crystal; space group; functional; bulk modulus [GPa]
YbPtSi; P63/mmc; ML-DFT (r2SCAN); 107
Ti6In2Ge; P-62m; ML-DFT (r2SCAN); 111
ordered SiSe1.5S0.5; C2/m; ML-r²SCAN+rVV10; 15.6
ordered GeTe0.2S0.8; C2/m; ML-DFT (r2SCAN); 58
Cu2Ge3Se8; Cmce; ML-r²SCAN+U; 27.8
RbAlO2; I4/m; ML-DFT (r2SCAN); 73
NiTiMoO6; P42nm; ML-DFT (r2SCAN); 200
AgMgTbSe3; I-42d; ML-r²SCAN+rVV10; 58